Source of all values: a machine-learned model estimating the named method's output, not calculations or measurements. Some random noise has been added.

For an interstitial Zr atom at the boundary between Ge(110) and a film of Ir2Si (Co2Si type) (remark: an idealized interface), the segregation energy per atom (most stable interface position minus a position inside the semiconductor) at the estimated r2SCAN level of theory is -3.0 eV.
The interfacial segregation energy (energy at the preferred interface site, taking the semiconductor interior as zero) for substitutional Be on the Si site at the plane of contact between amorphous Si0.9Ge0.1O2 and Si(001) (remark: an idealized interface; a learned potential made the glass), according to estimated r2SCAN, is -0.6 eV.
The estimated r2SCAN functional places the best-site segregation energy for an extra B atom between lattice sites sitting between the ScNi2Ga film and the Si(001) surface (remark: an idealized interface) at about -3.1 eV.
The estimated r2SCAN number for the segregation energy per dopant atom of an interface between Os and Si(001) containing an extra Zr atom between lattice sites (remark: an idealized interface) is about -2.6 eV.
